A fitted model's guesses

Within ML-r2SCAN+U, CrAgTe₂O₈ (space group P3̄) is found to have a vib. free energy (50 K) of 67.5 meV per atom. SnNa₆O₅ (space group I4mm) was studied in ML-r2SCAN+SOC, where its conduction band spin-splitting energy equals 0.0 meV.